Surrogate-model predictions

compound & space group & case & theory & remark & result \\
\hline
4H-SiC & P63mc & first-neighbour pair formed by the Pt-on-C substitution and an interstitial Mn atom & ML-HSE06 & - & fixed-charge binding energy for Pt_C(+1) + Mn_i(+2) → Pt_C–Mn_i(+3) 0.43 eV \\
monoclinic HfO2 & - & Al on the Hf sublattice adjacent to a vacancy left by a missing Hf atom & ML-estimated HSE06 & shallow levels aren't counted & transition level above valence band (-1/-3) 2.05 eV \\
Hf0.5Zr0.5O2 in hafnia's polar orthorhombic form, with Hf and Zr in alternate (001) planes & - & O interstitial in the first coordination shell of an interstitial Co atom & estimated HSE06 & shallow levels aren't counted & -2/-3 level below the conduction band minimum 0.58 eV \\
GaN & P63mc & migration of interstitial H, wurtzite, charge -1 & surrogate r2SCAN & - & energy barrier for diffusion (excluding formation) 1.7 eV \\
monoclinic ZrO2 & - & nearest-neighbor pair of interstitial Cu and a V_O vacancy & estimated HSE06 & shallow levels aren't counted & transition level above valence band (+1/0) 4.62 eV \\
diamond cubic Si & Fd-3m & C interstitial paired with the Co interstitial at nearest-neighbour distance & ML-HSE06 & shallow levels aren't counted & position of the 0/-1 level above the VBM 0.87 eV \\
α-Al2O3 & R-3c & 1NN complex of S occupying one O site with an extra H atom between lattice sites & estimated HSE06 & shallow levels aren't counted & ε(+3/+1) above the valence band maximum 1.11 eV \\
wurtzite ZnO & - & Ag_Zn-Ti_Zn pair & surrogate HSE06 & - & neutral binding energy 2.25 eV \\
zinc-blende GaAs & - & Ni on Ga's site next to P on Ga's site & ML-estimated HSE06 & - & complex binding energy for total charge 0 0.33 eV \\
beta-Ga2O3 & C2/m & Ag_Ga-Hf_Ga pair & ML-predicted HSE06 & shallow levels aren't counted & 0/-1 level, VBM-referenced 1.54 eV \\
2H-WSe2 & - & K at an interstitial site directly beside the In_W substitutional defect & ML-predicted HSE06 & - & binding energy when E_F lies at the conduction band's bottom 0.77 eV \\
bixbyite In2O3 & Ia-3 & calcium in place of one indium atom next to strontium substituting for indium & estimated HSE06 & - & pair binding energy (Ca_In(-1) + Sr_In(-1) → Ca_In–Sr_In(-2)) -0.43 eV \\